# Properties predicted by machine learning for known or invented materials (not calculations)

With ML-r2SCAN, we obtain for BaGaON in Pca21, #29 a static permittivity of 18.

With ML-r2SCAN, we obtain for Ti8Ni3N4 in C2/m, #12 a plasma frequency of 2.5 eV.